Surrogate-model predictions

Task: estimate the ML-estimated r2SCAN+rVV10 result for RuAl(100) on a rhombohedral CuAlO<sub>2</sub>(01-12) substrate (remark: this method failed a lab check: work of separation).
Answer: ideal work of separation 2.04 J/m²

Task: estimate the ML-estimated r2SCAN+rVV10 result for Ta<sub>3</sub>B<sub>2</sub>(110) on a Si<sub>2</sub>N<sub>2</sub>O(010) substrate (remark: this method failed a lab check: work of separation).
Answer: ideal work of separation 2.97 J/m²

Q: What does ML-estimated r2SCAN+rVV10 give for Li(111) on a t-ZrO<sub>2</sub>(001) substrate (remark: this method failed a lab check: work of separation)?
A: The ideal work of separation is 1.38 J/m².

Task: estimate the ML-estimated r2SCAN+rVV10 result for NbB<sub>2</sub>(0001) on a Co<sub>2</sub>AlSi<sub>2</sub>(01-11) substrate.
Answer: ideal work of separation 4.63 J/m²

Task: estimate the ML-estimated r2SCAN+rVV10 result for Pt(100) on a BaCl<sub>2</sub>(001) substrate (remark: this method failed a lab check: work of separation).
Answer: ideal work of separation 0.81 J/m²

Task: estimate the ML-estimated r2SCAN+rVV10 result for PdHg(101) on a GaF<sub>3</sub>(10-14) substrate (remark: this method failed a lab check: work of separation).
Answer: ideal work of separation 0.59 J/m²

Task: estimate the ML-estimated r2SCAN+rVV10 result for Im-3m Mo(110) on Pa-3 MgSe2(110) (remark: this method failed a lab check: work of separation).
Answer: ideal work of separation 2.88 J/m²

Q: What does ML-estimated r2SCAN+rVV10 give for hexagonal YSi<sub>2</sub>(11-20) on a RbSmO<sub>2</sub>(0001) substrate (remark: this method failed a lab check: work of separation)?
A: The ideal work of separation is 0.34 J/m².

Q: What does ML-estimated r2SCAN+rVV10 give for Na(110) on a ZrGe(010) substrate?
A: The ideal work of separation is 0.94 J/m².

Task: estimate the ML-estimated r2SCAN+rVV10 result for BaSnO<sub>3</sub>(100) on a KO(010) substrate.
Answer: ideal work of separation 1.77 J/m²

Task: estimate the ML-estimated r2SCAN+rVV10 result for C2/m Ni3Sn4(100) on Fm-3m ZrC(100).
Answer: ideal work of separation 2.59 J/m²

Task: estimate the ML-estimated r2SCAN+rVV10 result for Zr(0001)/S-ended 211 MAX-structured Ti<sub>2</sub>SC(0001) (remark: this method has passed no lab check, and failed one on pairs that react).
Answer: ideal work of separation 3.45 J/m²